Machine-learning estimates, not calculations

Calculations on hexagonal Tm(10-11) on a hexagonal WC(10-11) substrate with ML-predicted r2SCAN+rVV10 yield a work of separation of 3.79 J/m². Calculations on cubic Ge(100) on a cubic ErAuSn(110) substrate with ML-predicted r2SCAN+rVV10 yield a work of separation of 1.95 J/m². Calculations on TaN(10-10) (P-62m) on an orthorhombic NiSi(011) substrate with ML-predicted r2SCAN+rVV10 yield a work of separation of 3.92 J/m². With ML-predicted r2SCAN+rVV10, we obtain for hexagonal Co(10-10) on an orthorhombic CaAg(001) substrate a work of separation of 2.45 J/m². With ML-predicted r2SCAN+rVV10, we obtain for Ce(111) on a MoN(10−11) substrate (remark: this method has passed no lab check, and failed one on pairs that react) a work of separation of 3.45 J/m². With ML-predicted r2SCAN+rVV10, we obtain for trigonal BaMg<sub>2</sub>P<sub>2</sub>(0001) on a cubic LaAlO<sub>3</sub>(110) substrate a work of separation of 1.09 J/m². With ML-predicted r2SCAN+rVV10, we obtain for RuAl(110) on a Sr-terminated SrHfO<sub>3</sub>(010) substrate (remark: this method failed a lab check: a work of adhesion's change between two substrates) a work of separation of 0.95 J/m². With ML-predicted r2SCAN+rVV10, we obtain for P-31m Ta2N(0001) on Immm Sr2PdO3(001) (remark: this method failed a lab check: work of separation) a work of separation of 2.09 J/m². Calculations on cubic NiAl(110) on an orthorhombic inverse perovskite Sr<sub>3</sub>SiO(010) substrate with ML-predicted r2SCAN+rVV10 (remark: this method failed a lab check: work of separation) yield a work of separation of 1.29 J/m². With ML-predicted r2SCAN+rVV10, we obtain for cubic pyrochlore Ca<sub>2</sub>Nb<sub>2</sub>O<sub>7</sub>(110) on an orthorhombic Sr<sub>2</sub>PdO<sub>3</sub>(001) substrate a work of separation of 0.99 J/m². Calculations on tetragonal AgLaOS(001) on a hexagonal CuScO<sub>2</sub>(11-20) substrate with ML-predicted r2SCAN+rVV10 yield a work of separation of 1.21 J/m². Calculations on P-31m Ta2N(11-2-1) on P4/mmm FePt(101) with ML-predicted r2SCAN+rVV10 yield a work of separation of 4.03 J/m². Calculations on hexagonal Cr<sub>2</sub>AlC(10-10) on a cubic ScSb(100) substrate with ML-predicted r2SCAN+rVV10 yield a work of separation of 1.24 J/m². Calculations on Fm-3m Be2C(111) on Pmc21 AlGaN2(110) [wurtzite (10-10)] with ML-predicted r2SCAN+rVV10 yield a work of separation of 2.7 J/m². Calculations on Pm-3m YbIn(110) on Pm-3m SrMg(100) with ML-predicted r2SCAN+rVV10 yield a work of separation of 1.53 J/m². Calculations on cubic ZrRu(100) on a zinc-blende BN(110) substrate with ML-predicted r2SCAN+rVV10 (remark: this method failed a lab check: work of separation) yield a work of separation of 2.66 J/m². With ML-predicted r2SCAN+rVV10, we obtain for FeB-type ZrGe(110) on a tetragonal Ta<sub>3</sub>B<sub>2</sub>(110) substrate a work of separation of 3.64 J/m². Calculations on tetragonal NbRu(110) on a hexagonal Sr(10-11) substrate with ML-predicted r2SCAN+rVV10 yield a work of separation of 2.06 J/m². With ML-predicted r2SCAN+rVV10, we obtain for rhombohedral NaHF<sub>2</sub>(01-12) on a rhombohedral MgAl<sub>2</sub>Se<sub>4</sub>(0001) substrate a work of separation of 0.21 J/m². With ML-predicted r2SCAN+rVV10, we obtain for cubic K<sub>2</sub>SiF<sub>6</sub>(110) on a cubic MgAl<sub>2</sub>O<sub>4</sub>(110) substrate a work of separation of 0.73 J/m². With ML-predicted r2SCAN+rVV10, we obtain for orthorhombic Nb<sub>2</sub>B<sub>3</sub>(111) on a body-centered cubic Mo(110) substrate a work of separation of 4.44 J/m². With ML-predicted r2SCAN+rVV10, we obtain for body-centered cubic K(110) on a hexagonal CuAlO<sub>2</sub>(10-10) substrate (remark: this method failed a lab check: work of separation) a work of separation of 0.67 J/m². Calculations on Pm-3m ScPt(110) on I41/amd HfSiO4(101) with ML-predicted r2SCAN+rVV10 (remark: this method failed a lab check: work of separation) yield a work of separation of 2.24 J/m². With ML-predicted r2SCAN+rVV10, we obtain for cubic ErSb(100) on a half-Heusler ZrCoBi(110) substrate (remark: this method failed a lab check: work of separation) a work of separation of 1.69 J/m².